These calculated values have been blurred a little, so none is exact

HfZrO4 [Pc], N on O's site next to W on Hf's site, an ordered alloy by approximate HSE06 (remark: some electrons of N_O–W_Hf(-4) may be the host's own; some electrons of N_O–W_Hf(-5) may be the host's own; N_O–W_Hf(-5) may not be converged; a level of N_O–W_Hf may be missing) => (4−/5−) defect level above the top of the valence band 5.6 eV
alpha-Al2O3 [R-3c], C on Al's site next to La on Al's site by approximate HSE06 => (−/2−) defect level above the top of the valence band 6.13 eV
hafnium oxide [Pca2_1], hafnium–oxygen divacancy by approximate HSE06 (remark: the host may rearrange around v_Hf–v_O(+1); the host may rearrange around v_Hf–v_O(0)) => (+/0) defect level above the top of the valence band 2.06 eV
monoclinic ZrO2 [P21/c], Mg on Zr's site next to N on O's site by approximate HSE06 (remark: Mg_Zr–N_O(+5) has rearranged away from the named sites; Mg_Zr–N_O(+5) may not be converged) => (5+/3+) defect level above the top of the valence band 1.02 eV
α-quartz silica [P3_221], complex formed by an Al dopant on a Si site and a N dopant on an O site by approximate HSE06 => (+/0) defect level above the top of the valence band 1.76 eV
β-Ga2O3 [C2/m], F on O's site next to Si on Ga's site by approximate HSE06 (remark: F_O–Si_Ga(0) has rearranged away from the named sites; at or just beyond a band edge in HSE06) => (2+/0) defect level above the top of the valence band 4.17 eV
tetragonal strontium titanate [I4/mcm], strontium divacancy by approximate HSE06 (remark: sensitive to the host's soft mode; the perfect host can distort, which the reference lacks; the host may rearrange around v_Sr–v_Sr(0); the host may rearrange around v_Sr–v_Sr(-1)) => (0/−) defect level above the top of the valence band 0.72 eV
beta-Si3N4 [P63/m], O on N's site next to Si on N's site by approximate HSE06 (remark: some electrons of O_N–Si_N(-4) may be the host's own; O_N–Si_N(-4) may not be converged) => (2−/4−) defect level above the top of the valence band 5.48 eV